Surrogate-model predictions

Task: estimate the ML-r2SCAN+rVV10 result for kagome CoSn (0001) on top of γ′-Cu3Al (100).
Answer: work of separation 3.77 J/m²

Q: What does ML-r2SCAN+rVV10 give for Pnma NiGe(001) on P4/nmm LiOH(001) (remark: this method failed a lab check: work of separation)?
A: The work of separation is 0.35 J/m².

Q: What does ML-r2SCAN+rVV10 give for P6/mmm YSi2(11-20) on Pm-3m ZrRu(110)?
A: The work of separation is 2.97 J/m².

Task: estimate the ML-r2SCAN+rVV10 result for C2/m TaSb2(20-1) on Cmcm NbB(111).
Answer: work of separation 2.3 J/m²

Q: What does ML-r2SCAN+rVV10 give for I-42m V3S(110) on C2/c LuNbO4(110) (remark: this method failed a lab check: work of separation)?
A: The work of separation is 1.51 J/m².

Q: What does ML-r2SCAN+rVV10 give for tetragonal WB (001) on top of tetragonal ScVO4 (110) (remark: this method failed a lab check: work of separation)?
A: The work of separation is 1.03 J/m².

Q: What does ML-r2SCAN+rVV10 give for monoclinic Cu2SnS3 (010) on top of hexagonal GaN (11-20)?
A: The work of separation is 0.69 J/m².

Q: What does ML-r2SCAN+rVV10 give for rhombohedral Bi (01-12) on top of TaN (11-20) [P-62m]?
A: The work of separation is 0.7 J/m².

Task: estimate the ML-r2SCAN+rVV10 result for Rh(001) on Ta2O5(111) (B-type pentoxide structure) (remark: this method failed a lab check: a work of adhesion's change between two substrates).
Answer: work of separation 1.4 J/m²

Task: estimate the ML-r2SCAN+rVV10 result for cubic LaN (100) on top of rhombohedral Sr3P2O8 (01-12).
Answer: work of separation 0.8 J/m²

Task: estimate the ML-r2SCAN+rVV10 result for P4/mmm CuAu(101) on I41/amd HfSiO4(110) (remark: this method failed a lab check: work of separation).
Answer: work of separation 0.91 J/m²

Q: What does ML-r2SCAN+rVV10 give for Fm-3m Cu(100) on Fm-3m YH2(111)?
A: The work of separation is 1.98 J/m².

Task: estimate the ML-r2SCAN+rVV10 result for Fm-3m Al(110) on F-43m GaSb(110) (remark: this method failed a lab check: work of separation).
Answer: work of separation 0.94 J/m²

Task: estimate the ML-r2SCAN+rVV10 result for orthorhombic Zr3AlN (001) on top of cubic NdB6 (111).
Answer: work of separation 2.49 J/m²

Q: What does ML-r2SCAN+rVV10 give for hexagonal Zr (10-10) on top of Ruddlesden-Popper Ba2ZrS4 (001) (remark: this method failed a lab check: work of separation)?
A: The work of separation is 1.81 J/m².

Q: What does ML-r2SCAN+rVV10 give for I-42d AgGaTe2(103) on Fm-3m Cs2GeF6(111)?
A: The work of separation is 0.14 J/m².